Approximate values: calculated results with some random noise added.

The value we adopt for the approximate r²SCAN (0 0 1) in-plane migration barrier of Ru interstitial migration in hexagonal BN (#194, singly positive, unpaired electrons: 1) (remark: If the spin changes on the way, to 3 unpaired electrons, the barrier in r2SCAN could be as low as 1.15 eV; If the spin changes on the way, to 3 unpaired electrons, the barrier in HSE06 could be as low as 1.23 eV) is about 1.40 eV.
For Zr interstitial migration in tetragonal SnO (#129, doubly positive) (remark: In r2SCAN a form with the displaced host atom further from the guest, or the host further rearranged, lies up to 0.6 eV below the lowest compact form; The lowest form's or the saddle's largest moves, in the smaller cell and then in HSE06, add up to over 0.8 Å, so HSE06's value is less sure), approximate r²SCAN gives the (0 0 1) in-plane migration barrier as about 1.68 eV.
The value we adopt for the approximate r²SCAN ΔEm for 3D migration of diffusion of the Al_{Ga}-V_{Ga} complex in zinc-blende GaSb (#216, triply negative) is 1.6 eV.
What does approximate HSE06 give for the [0 0 1] migration barrier of Ni interstitial migration in polar orthorhombic HfO2 (#29, doubly positive, unpaired electrons: 2)? 2.26 eV.
The approximate HSE06 functional places the ΔEm for 3D migration for Pt interstitial migration in diamond-cubic Ge (#227, net charge 0) at about 0.3 eV.
Approximate r²SCAN ΔEm for 3D migration for S interstitial migration in diamond-cubic Si (#227, net charge 0): about 1.60 eV.
